Machine-learning estimates, not calculations

## TiSi2(010) [Cmcm] on cubic C(100)
surrogate r2SCAN+rVV10 results
remark: this method failed a lab check: work of separation
W_sep: 4.9 J/m^2